{"compound": "Au7O3", "space_group": "C2/m", "method": "ML-r²SCAN", "intraband plasma frequency [eV]": 2.79}
{"compound": "Mg₅Zn₄Zr", "space_group": "Fm3̄m", "method": "ML-r²SCAN", "intraband plasma frequency [eV]": 4.04}
{"compound": "Au₃Ge₄InSr₂", "space_group": "Pc", "method": "ML-r²SCAN", "intraband plasma frequency [eV]": 4.06}
{"compound": "CRu2Al2B", "space_group": "P4/mmm", "method": "ML-r²SCAN", "intraband plasma frequency [eV]": 4.56}
{"compound": "GaRh₂Sr₂", "space_group": "C2/c", "method": "ML-r²SCAN", "intraband plasma frequency [eV]": 2.77}
{"compound": "Al₁₁Ca₈CuIr₅Ti₅", "space_group": "P4̄m2", "method": "ML-r²SCAN", "intraband plasma frequency [eV]": 2.26}
{"compound": "Ni₂PdS₄", "space_group": "Imma", "method": "ML-r²SCAN", "intraband plasma frequency [eV]": 2.70}
{"compound": "EuAuGa2", "space_group": "Cmcm", "method": "ML-r²SCAN", "intraband plasma frequency [eV]": 3.82}